Neural-network predictions for materials that may not exist (not calculations):

| Compound | Method | Remark | Valence band offset (CdTe relative to MgS<sub>0.25</sub>Se<sub>0.4375</sub>Te<sub>0.3125</sub>) [eV] |
|---|---|---|---|
| junction between CdTe and MgS<sub>0.25</sub>Se<sub>0.4375</sub>Te<sub>0.3125</sub>, (110) orientation, at the in-plane lattice constant of GaAs<sub>0.125</sub>Sb<sub>0.875</sub> | ML-HSE06 with spin–orbit coupling | this method failed a lab check | 1.40 |